Estimates, from a fitted model

For each compound: ML-estimated E_g [electronvolts]; ML-estimated linear thermal expansion coefficient [ppm/°C]; ML-estimated formation enthalpy [eV/atom]; ML-estimated highest zone-center phonon frequency [THz]
Gd3Nd(SO)3 = 3.0 11.0 -3.2 15
Tb4Ga0.97Al0.03SbS9 = 2.2 11.7 -1.7 12
CsSnCl2.74Br0.26 (Pm-3m, no. 221) = 2.6 26.1 -1.6 3.6
CaSbI3 = 1.7 24.4 -1.1 6.1
Cs2NiC2 = 2.2 21.5 -0.01 55
Mo6O30Pb5Rb6Ru2 = 2.3 21.2 -1.8 29
Mn5CoSe3ClO12 = 3.4 12.8 -1.6 25
Rb2Sn(PSe3)2 = 2.0 26.4 -0.64 14